{"compound": "In7GaAl24P32", "space_group": "P-43m", "method": "ML-r2SCAN+rVV10", "Young modulus [GPa]": 117}
{"compound": "Na2Pd4SnSi3", "space_group": "P-4m2", "method": "ML-DFT-r2SCAN", "13 component of the elastic stiffness tensor in Voigt notation [GPa]": 85}
{"compound": "ScAgSn", "space_group": "Pnma, #62", "method": "ML-DFT-r2SCAN", "luminous transmittance of a 10 nm thick film [%]": 24.8}
{"compound": "Li4CoFeS4", "space_group": "I222, #23", "method": "ML-DFT-r2SCAN", "energy separation ΔE to the next valence band [eV]": 0.194}
{"compound": "C12H10Ge2S2", "space_group": "P2_1, #4", "method": "ML-r2SCAN+rVV10", "estimated rate of change of the minimum vertical gap with the natural logarithm of volume [eV]": 0.89}
{"compound": "NbCo2Ba2C", "space_group": "I4/mmm, #139", "method": "ML-DFT-r2SCAN", "Pugh's ratio B/G": 2.24}
{"compound": "ThFe4Si6", "space_group": "I-42m, #121", "method": "ML-DFT-r2SCAN", "largest magnetic moment from the spin density integrated over an atomic sphere [Bohr magnetons]": 0.71}
{"compound": "Cs6Mn3V16Ir3O48", "space_group": "P4mm, #99", "method": "ML-DFT-r2SCAN", "cohesive energy [eV/atom]": 5.60}
{"compound": "LaMg2In5Ag8", "space_group": "R3m, #160", "method": "ML-DFT-r2SCAN", "minimum unscreened ħω_p over polarizations [eV]": 4.40}
{"compound": "Tl2Pb2SnS6", "space_group": "C2/m, #12", "method": "ML-r2SCAN+rVV10", "energy separation ΔE to the next valence band [eV]": 0.392}
{"compound": "SmIrIn2", "space_group": "Cmcm, #63", "method": "ML-DFT-r2SCAN", "66 component of the elastic stiffness tensor in Voigt notation [GPa]": 26.3}
{"compound": "P42/mnm CrO2(100) on P63/mmc MgMoN2(10-14), fit 2", "method": "ML-r2SCAN+rVV10 with HSE06 band edges", "remark": "this method failed a lab check", "Schottky barrier Φp [eV]": -0.11}
{"compound": "MoTe2", "space_group": "P63/mmc", "system": "F on Te's site, in the growth that favours it most", "method": "ML-r2SCAN+rVV10 with HSE06 band edges", "remark": "further charges may be stable", "formation energy at the VBM for charge state +1 [eV]": 1.16}
{"compound": "BaHfZn3Se3S3", "space_group": "Pmm2", "method": "ML-r2SCAN+rVV10 shifted to the HSE06 gap", "direct optical absorption onset E_onset at 10 μm⁻¹ [eV]": 3.29}
{"compound": "Eu3Ni4Ge4", "space_group": "P3m1, #156", "method": "ML-DFT-r2SCAN", "12 component of the elastic stiffness tensor in Voigt notation [GPa]": 60}
{"compound": "LiMg(SO4)F", "space_group": "P-1", "method": "ML-r2SCAN+U shifted to the HSE06 gap", "direct optical absorption onset E_onset at 1 μm⁻¹ [eV]": 9.15}